Crystal, Theory, Remark, ΦBn [eV]
monolayer MoSSe (S side down) on a tin(101) electrode, ML-r²SCAN+rVV10 with HSE06 band edges, this method failed a lab check, 0.38
monolayer BiOBr on Al(110), ML-r²SCAN+rVV10 with HSE06 band edges, this method failed a lab check, -0.51
monolayer hafnium diselenide on a nickel(111) electrode, ML-r²SCAN+rVV10 with HSE06 band edges, this method failed a lab check, 0.23
monolayer α-In2Se3 (octahedral indium down) on a gold(100) electrode, ML-r²SCAN+rVV10 with HSE06 band edges, this method failed a lab check, -0.44
monolayer zirconium trisulfide on a nickel disilicide (110) electrode, ML-r²SCAN+rVV10 with HSE06 band edges, this method failed a lab check, 0.10
monolayer platinum disulfide on a cobalt disilicide (111) electrode, ML-r²SCAN+rVV10 with HSE06 band edges, this method failed a lab check, 1.02
monolayer MoSSe (S side down) on ZrSiTe, ML-r²SCAN+rVV10 with HSE06 band edges, this method failed a lab check, 0.63
monolayer lead iodide on a copper(100) electrode, ML-r²SCAN+rVV10 with HSE06 band edges, this method failed a lab check, -0.16
monolayer bismuth oxybromide on a PdBi2 electrode, ML-r²SCAN+rVV10 with HSE06 band edges, this method failed a lab check, -0.44
monolayer molybdenum ditelluride on a 1T-TaS2 electrode, ML-r²SCAN+rVV10 with HSE06 band edges, this method failed a lab check, 1.16
monolayer gallium telluride on a thallium(10-10) electrode, ML-r²SCAN+rVV10 with HSE06 band edges, this method failed a lab check, 0.39
monolayer gallium selenide on a rhodium(111) electrode, ML-r²SCAN+rVV10 with HSE06 band edges, this method failed a lab check, 1.07
monolayer tungsten diselenide on a nickel(100) electrode, ML-r²SCAN+rVV10 with HSE06 band edges, this method failed a lab check, 0.84
monolayer SnS on TiTe2, ML-r²SCAN+rVV10 with HSE06 band edges, this method failed a lab check, 1.72
monolayer MoSi2N4 on a 1T-TaS2 electrode, ML-r²SCAN+rVV10 with HSE06 band edges, this method failed a lab check, 1.60
monolayer WSi2N4 on a PtTe electrode, ML-r²SCAN+rVV10 with HSE06 band edges, this method failed a lab check, 1.73